At the ML-r2SCAN+rVV10 level, Rb3SbS3 [P2_13] shows a vibrational zero-point energy of 23.8 meV per atom.
At the ML-r2SCAN level, HfTa2 [P-3m1] shows a reflectivity at the dip wavelength of 39.0 %.